Sr2AlYTe5 (space group #10) | ML-r²SCAN+rVV10 (remark: without LO-TO splitting) | highest optical phonon frequency at Γ: 353 cm⁻¹
KGeO(PO4) (space group Pna21) | ML-r2SCAN (remark: without LO-TO splitting) | highest optical phonon frequency at Γ: 1168 cm⁻¹
Ga3Ag3Te2W4O24 (space group #14) | ML-r2SCAN (remark: without LO-TO splitting) | highest optical phonon frequency at Γ: 924 cm⁻¹
Li2BiTi2TaO3F12 (space group #9) | ML-r²SCANh (remark: without LO-TO splitting) | highest optical phonon frequency at Γ: 968 cm⁻¹
AgVTeO6 (space group P-31c) | ML-r²SCAN+U (remark: without LO-TO splitting) | highest optical phonon frequency at Γ: 698 cm⁻¹
wurtz-kesterite Ag2FeSiS4 | ML-r2SCAN (remark: without LO-TO splitting) | highest optical phonon frequency at Γ: 498 cm⁻¹
KBaInP2 (space group Pbcm) | ML-r²SCAN+rVV10 (remark: without LO-TO splitting) | highest optical phonon frequency at Γ: 297 cm⁻¹
Ag2MnPa2O7 (space group #113) | ML-r²SCAN+U (remark: without LO-TO splitting) | highest optical phonon frequency at Γ: 712 cm⁻¹
LaY3C3 (space group #161) | ML-HSEsol (remark: without LO-TO splitting) | highest optical phonon frequency at Γ: 584 cm⁻¹
AgCrOF4 (space group #2) | ML-r²SCAN+U (remark: without LO-TO splitting) | highest optical phonon frequency at Γ: 722 cm⁻¹
La2YAg3Sn3Se12 (space group #5) | ML-r2SCAN (remark: without LO-TO splitting) | highest optical phonon frequency at Γ: 248 cm⁻¹
KSbCl3F3 (space group #3) | ML-r2SCAN (remark: without LO-TO splitting) | highest optical phonon frequency at Γ: 571 cm⁻¹
Sm2Cu(MoO4)2(TeO3)2 (space group #2) | ML-r2SCAN (remark: without LO-TO splitting) | highest optical phonon frequency at Γ: 932 cm⁻¹
PuFeSb4MoO18 (space group #46) | ML-r²SCAN+U (remark: without LO-TO splitting) | highest optical phonon frequency at Γ: 916 cm⁻¹
Mg5PtV12O36 (space group #2) | ML-r2SCAN (remark: without LO-TO splitting) | highest optical phonon frequency at Γ: 996 cm⁻¹
PtInBi (space group F-43m) | ML-r2SCAN (remark: without LO-TO splitting) | highest optical phonon frequency at Γ: 126 cm⁻¹
C3H3IO2 (space group Cmce) | ML-r2SCAN (remark: without LO-TO splitting) | highest optical phonon frequency at Γ: 3241 cm⁻¹
CsNaO2 (space group #194) | ML-r2SCAN (remark: without LO-TO splitting) | highest optical phonon frequency at Γ: 798 cm⁻¹
BaRa7Be16As2P14 (space group #139) | ML-r2SCAN (remark: without LO-TO splitting) | highest optical phonon frequency at Γ: 601 cm⁻¹
LaCr2Pa20 (space group #227) | ML-r2SCAN (remark: without LO-TO splitting) | highest optical phonon frequency at Γ: 163 cm⁻¹
CaTi2SnO6 (space group #38) | ML-r²SCANh (remark: without LO-TO splitting) | highest optical phonon frequency at Γ: 831 cm⁻¹
calcium metaantimonate (space group #162) | ML-r2SCAN (remark: without LO-TO splitting) | highest optical phonon frequency at Γ: 676 cm⁻¹
GeOsS (space group #19) | ML-r²SCAN+rVV10 (remark: without LO-TO splitting) | highest optical phonon frequency at Γ: 443 cm⁻¹
fischesserite Ag3AuSe2 | ML-HSE06 (remark: without LO-TO splitting) | highest optical phonon frequency at Γ: 215 cm⁻¹